Surrogate-model predictions

compound; space group; system; functional; remark; result
monoclinic HfO2; P21/c; interstitial Cu next to interstitial H; ML-predicted hybrid DFT (HSE06); shallow levels aren't counted; (0/+2) CTL above the VBM 3.64 eV
argutite (GeO₂); -; nearest-neighbor Fᵢ–Ti_Ge pair; ML-estimated hybrid DFT (HSE06); -; binding energy of the complex (EF = Ev + Eg/2, > 0 is attractive) 0.41 eV
Si; -; vacancy-assisted diffusion of substitutional Bi on Si sites, charge state 0; ML-DFT (r2SCAN); -; migration barrier 1.93 eV
tetragonal rutile SnO₂; -; nearest-neighbor Br_O–Al_Sn pair; ML-predicted hybrid DFT (HSE06); -; binding energy of the complex (Al_Sn× + Br_O• → (Al_Sn-Br_O)•, > 0 is attractive) 1.13 eV